(1 0 0) Hf₄Mg₃Ta₆Ti₂O₂₄ surface (Pbcm, orthorhombic), from the bulk band edges
functional: ML-HSE06
E_vac − E_CBM: 2.32 eV

CaGa₂S₄ (R3̄m, rhombohedral)
functional: ML-HSE06+D3
predicted band-gap energy (incl. SOC): 1.87 eV

Mn₂ZnSn₄O₁₃ (C2, monoclinic)
functional: ML-r2SCAN+U
predicted minimum direct band gap: 1.85 eV

LuAlOSe₂ (Pbcm, orthorhombic)
functional: ML-r2SCAN
highest LO phonon frequency at Γ: 781 1/cm